Surrogate-model predictions (not simulated directly)

ML-r2SCAN+rVV10 gives glassy Si0.77Al0.08Ge0.08Zn0.07Ox (remark: a learned potential made the glass) a formation energy of -2.80 eV/atom.
ML-DFT (r2SCAN) gives melt-quenched amorphous Ba0.69P0.22Zr0.09 (remark: a learned potential made the glass) a formation energy of -0.51 eV/atom.